Approximate values: calculated results with some random noise added.

If you need the ΔE_seg (bulk reference) for a-Zr0.50Si0.50/Si interface model 2 with Sb_Si in plane 4 (site 1, 4 Si in the first shell), approximate r2SCAN (VASP, unrelaxed) gives about -0.07 eV.
The approximate HSE06 with spin–orbit coupling data give the ΔE_seg (bulk reference) for a-Ti0.50Ge0.50/Ge interface model 1 with Sb_Ge in plane 4 (site 1, 4 Ge in the first shell) as -0.22 eV.
For Se replacing Si in atomic plane 2 of the interface between amorphous Ti0.50Si0.50 and Si (site 1, coordinated to 1 Ti and 4 Si, wide sample 1), we find the approximate r2SCAN (VASP, relaxed) ΔE_seg (bulk reference) to be -1.16 eV.
Here the ΔE_seg (bulk reference) for a-Ti0.50Si0.50/Si interface model 14 with As_Si in plane 4 (site 1, 4 Si in the first shell) is given by approximate HSE06 with spin–orbit coupling as about -0.44 eV.
The approximate HSE06 (VASP, unrelaxed, k points: 2, spin orbit: False) number for the ΔE_seg (bulk reference) of the Sn dopant occupying Si site 1 in plane 1 of an amorphous Ti0.62Si0.38 contact to Si (2 Ti and 5 Si nearest neighbors, sample 2) is about 0.5 eV.
According to approximate r2SCAN (VASP, unrelaxed), the ΔE_seg (bulk reference) for substitutional Sb on Si site 6 of plane 4, with 4 Si nearest neighbors, in wide sample 6 of an amorphous Ti0.50Si0.50 contact to Si equals -0.5 eV.
Entry for the Sn_Si impurity at film site 10 in wide sample 6 of the Si/a-Ti0.50Si0.50 interface (local coordination 5 Ti + 3 Si): approximate HSE06 with spin–orbit coupling ΔE_seg (bulk reference) = 0.27 eV.
For a system consisting of substitutional B on Si site 3 (4 Si neighbours) in plane 3 of the a-Ti0.50(Si,Ge)0.50/Si0.5Ge0.5 interface (wide sample 6), the approximate HSE06 with spin–orbit coupling ΔE_seg (bulk reference) is -0.30 eV.
In this work, the ΔE_seg (bulk reference) for C in a void of the film (site 3, with no as neighbours) at a contact of amorphous Ti0.33Si0.67 on Si, sample 4 at the approximate r2SCAN (VASP, relaxed) level is -0.2 eV.
The approximate r2SCAN (Ansatz, on VASP's structure) functional places the ΔE_seg (bulk reference) for the S_Si impurity at film site 1 in wide sample 4 of the Si/a-Ti0.50Si0.50 interface (local coordination 2 Ti + 4 Si) at about -3.04 eV.
The approximate r2SCAN (VASP, relaxed) prediction for the ΔE_seg (bulk reference) of carbon incorporated in the film on the silicon site surrounded by 6 titanium and 2 silicon atoms (site 5) in sample 7 of silicon contacted with amorphous Ti0.50Si0.50 is -0.17 eV.
For the ΔE_seg (bulk reference) of the Se_Si impurity at film site 8 in wide sample 9 of the Si/a-Ti0.50Si0.50 interface (local coordination 5 Ti + 3 Si), approximate r2SCAN (VASP, relaxed, k points: 3) yields -1.44 eV.
Note on a-Ti0.33Si0.67/Si interface model 3 with P_Si in plane 1 (site 1, 4 Si in the first shell): ΔE_seg (bulk reference) with approximate r2SCAN (Ansatz, unrelaxed, k points: 4) is -0.39 eV.
